Estimated by a model fitted to DFT

InF$_3$ (10-14) (R-3c)/SiC (111)A (F-43m) interface | surrogate r2SCAN+rVV10 | work of separation per unit area: 2.96 J/m^2
IrGe (001) (Pnma)/TiO$_2$ (112) (I4$_1$/amd) interface | surrogate r2SCAN+rVV10 (remark: this method failed a lab check: work of separation) | work of separation per unit area: 0.85 J/m^2
Ag$_2$O$_3$ (010) (Fdd2)/HfO$_2$ (001) (P4$_2$/nmc) interface | surrogate r2SCAN+rVV10 | work of separation per unit area: 1.71 J/m^2
Pa-3 MgTe2(110) on P21/m ZrS3(001) | surrogate r2SCAN+rVV10 | work of separation per unit area: 0.21 J/m^2
HfN (100) (Fm-3m)/PdHg (101) (P4/mmm) interface | surrogate r2SCAN+rVV10 | work of separation per unit area: 2.29 J/m^2
AgCuS (010) (Cmcm)/Ga$_2$AsP (001) (P-4m2) [zincblende (100)] interface | surrogate r2SCAN+rVV10 | work of separation per unit area: 0.69 J/m^2
PbBrF (001) (P4/nmm)/SnO (001) (P4/nmm) interface | surrogate r2SCAN+rVV10 | work of separation per unit area: 0.21 J/m^2
P6/mmm MgB2(10-10) on P21212 As2SO6(001) | surrogate r2SCAN+rVV10 (remark: this method failed a lab check: work of separation) | work of separation per unit area: 1.06 J/m^2
ZrB$_{12}$ (100) (Fm-3m)/HfO$_2$ (001) (Pbca) interface | surrogate r2SCAN+rVV10 (remark: this method failed a lab check: work of separation) | work of separation per unit area: 2.44 J/m^2
SnS$_2$ (0001) (P-3m1)/BaHBr (001) (P4/nmm) interface | surrogate r2SCAN+rVV10 | work of separation per unit area: 0.28 J/m^2
Ti$_2$O (01-11) (P-3m1)/Pt$_3$Si (11-1) (C2/m) interface | surrogate r2SCAN+rVV10 | work of separation per unit area: 4.03 J/m^2
Be (0001) (P6$_3$/mmc)/Hf$_2$S (0001) (P6$_3$/mmc) interface | surrogate r2SCAN+rVV10 | work of separation per unit area: 3.75 J/m^2